Surrogate-model predictions

surrogate r2SCAN+rVV10 predicts that IrGe(011) (Pnma) on top of Nb$_{5}$Te$_{4}$(110) (I4/m) has a work of interfacial separation of 1.25 J m-2.